Machine-learning estimates for possibly hypothetical materials

We ran ML-r2SCAN with hybrid band edges, after melting in r2SCAN on the InGaP₂–a-Hf₀.₆Zr₀.₄O₂ interface (remark: this method failed a lab check) and found that its ΔEc (Hf₀.₆Zr₀.₄O₂ relative to InGaP₂) is 1.76 eV.
When the GaN–a-Ta₀.₆Sn₀.₄O₂.₃ interface is calculated with ML-r2SCAN with hybrid band edges (remark: a learned potential made the glass; this method failed a lab check), the ΔEc (Ta₀.₆Sn₀.₄O₂.₃ relative to GaN) is 0.64 eV.
When the Si–a-GaYO₃ interface is calculated with ML-r2SCAN with hybrid band edges (remark: a learned potential made the glass; this method failed a lab check), the ΔEc (GaYO₃ relative to Si) is 0.76 eV.
We ran ML-r2SCAN with hybrid band edges on the ML MoTe₂–a-Al₂Sr₂O₅ interface (remark: a learned potential made the glass; this method failed a lab check) and found that its ΔEc (Al₂Sr₂O₅ relative to MoTe₂) is 2.79 eV.